Predictions of a model fitted to DFT (not calculations).

| Crystal | Space group | System | Theory | Remark | Result |
|---|---|---|---|---|---|
| β-AlIn0.5Ga0.5O3/β-Al0.25In0.5Ga1.25O3, strained to β-In0.25Ga1.75O3 (001) | - | - | an ML model of a dielectric-dependent hybrid + SOC | this method failed a lab check | conduction-band offset (second layer minus the first layer) -0.3 eV |
| tetragonal AgHg2InS4 | I-42m, no. 121 | neutral vacant Ag site (VAg), Ag-rich growth conditions | ML-r2SCAN+rVV10 | - | ΔEf 1.1 eV |
| Li2ZnAt4 | I-42m | (114) surface | ML-r2SCAN+rVV10 | - | ionization potential 6.1 eV |
| trigonal Ti2CTe2 | P-3m1, no. 164 | (11-20)-oriented surface | ML-DFT (r2SCAN) | - | surface energy 0.4 J m⁻² |
| PdSe2 monolayer contacted by Nb2CS2 | - | - | ML-r2SCAN+rVV10 with HSE06 band edges | this method failed a lab check | electron injection barrier 1.7 eV |
| Ba3CaSi2 | Ibam | interstitial H, in the growth that favours it most | ML-r2SCAN with HSE06 band edges | further charges may be stable | E_form (EF at midgap) 0.3 eV |
| orthorhombic Bi4W3O15 | Ima2, no. 46 | - | ML-hybrid DFT (HSE06) | without LO-TO splitting | top zone-centre optical mode 989 cm^-1 |
| orthorhombic Ca4Ga5As | Amm2, no. 38 | - | ML-DFT (r2SCAN) | - | E_f -0.7 eV per atom |
| triclinic Lu4Ti3O12 | P-1, no. 2 | - | ML-DFT (r2SCAN) | - | shear modulus of elasticity 81 GPa |
| CoAl on GaSb(110) | - | - | ML-DFT (r2SCAN) | - | γ_int 1.3 J m⁻² |
| amorphous NbGeCaOxNy (Nb:Ge:Ca = 46:38:16, O:N = 79:21) | - | - | ML-r2SCAN+rVV10 | a learned potential made the glass | ΔE_form -2.2 eV per atom |
| orthorhombic Ba3Zr2Fe2AgRh3 | Pmm2, no. 25 | (010)-oriented surface | an ML model of the study of adsorption in HSE06 (starting from r2SCAN's structures) | - | N adsorption energy (HSE06) -0.2 eV |